crystal, space group, system, functional, remark, result
wurtz-kesterite Cu2Se4SiZn, -, H interstitial (H_{i}), "an ML model of the study of a defect (r2SCAN, against HSE06's band edges)", further charges may be stable, "defect formation energy (DFE) with E_F at the center of the band gap, under defect-favoring growth conditions 1.8 eV"
Ag2BeSnSe4, I-42m, "Zr on Sn's site, in the growth that favours it most", ML-r2SCAN+rVV10 with HSE06 band edges, further charges may be stable, defect formation energy at mid-gap 0.7 eV